Estimates for ideal, clean interfaces

* cubic LaMg3(111) on cubic Rb2Te(111): ML-predicted r2SCAN+rVV10 (remark: this method failed a lab check: work of separation) work of separation 0.46 J/m²
* cubic HfB12(100) on cubic HoMg(100): ML-predicted r2SCAN+rVV10 work of separation 4.3 J/m²
* tetragonal Pt2Si(101) on orthorhombic Cu2ZnSiS4(010): ML-predicted r2SCAN+rVV10 (remark: this method failed a lab check: work of separation) work of separation 1.06 J/m²
* B-terminated ScB2(0001) with a Hf(0001) overlayer: ML-predicted r2SCAN+rVV10 (remark: this method has passed no lab check, and failed one on pairs that react) work of separation 7.79 J/m²